These notes report only estimates from a machine-learned model of what the named methods would give, not calculations or measurements. Some random noise has been added.

For an interstitial Ta atom next to the Si-on-O substitution in BeO (P63mc) (remark: all defects neutral), ML-predicted HSE06 gives the defect-pair binding energy as about 6.4 eV.
Density functional theory with ML-predicted HSE06 puts the pair binding energy (energy of the isolated neutral defects minus that of the neutral pair) for a defect pair in germanium with the Ag_i defect next to a single W interstitial at about 0.6 eV.
The ML-predicted HSE06 functional places the neutral binding energy (referenced to the two isolated neutral defects, positive if pairing is favoured) for wurtzite GaN containing the Au-on-Ga substitution and one Ru atom in place of a host Ga atom as nearest neighbours at 1.45 eV.
With the ML-predicted HSE06 functional, the binding energy (neutral pair relative to its separate neutral parts, positive if bound) for Ta occupying one Y site directly beside the Ti_i defect in Y2O3 works out to 0.6 eV.
We consider an interface holding 3.5e14 O atoms per square centimetre between Au(111) and rock salt-type HfN(110) (remark: this method has passed no lab check, and failed one on pairs that react), for which the ML-predicted r2SCAN+rVV10 impurity-modified work of separation is 1.4 J/m2.
The relaxed interfacial work of separation for Sr-ended orthorhombic perovskite-type SrHfO3(101) covered first with 1.4e15 H atoms per square centimetre and then with RuAl(110) (remark: not checked against measurements), according to ML-predicted r2SCAN, is 0.7 J/m².
